Estimated by a model fitted to DFT

ML-predicted HSE06 predicts that the B_Hf-S_O complex in monoclinic HfO2 has a neutral-state association energy of 3.03 eV.
surrogate HSE06 gives migration of interstitial Ta in Al2O3 (space group R-3c) (corundum, charge 0) an energy barrier for diffusion (excluding formation) of 2.1 eV.
estimated HSE06 gives Mn hopping via vacancies in SiC (space group P63mc) (4H, on C's site, paired with a vacancy of C, charge +2) a migration barrier of 5.1 eV.
ML-HSE06 predicts that Te on N's site next to interstitial H in 2H-AlN has a binding energy in the neutral charge state of 3.98 eV.
estimated HSE06 gives Al on the Zr site paired with a Mn_i interstitial in monoclinic ZrO2 an association energy for Al_Zr(-1) + Mn_i(+4) → Al_Zr–Mn_i(+3) of 2.09 eV.
surrogate HSE06 predicts that the complex formed by interstitial vanadium and S substituting for O in alpha-quartz silica (space group P3₂21) has a binding energy (positive if they attract) (S_O(0) + vanadium_i(+1) → S_O–vanadium_i(+1)) of 0.33 eV.